Machine-learning estimates, not calculations

Crystal; System; Theory; Remark; Result
m-hafnium(IV) oxide; pair made of substitutional Nb on the Hf site and substitutional In on the Hf site (NbHf–InHf); surrogate HSE06; shallow levels aren't counted; E_CBM - E(+1/0) 5.34 eV
bixbyite diindium trioxide; pair made of a Fe interstitial defect and a Cl interstitial defect (Fe_i–Cl_i); estimated HSE06; shallow levels aren't counted; E_CBM - E(+2/+1) 0.5 eV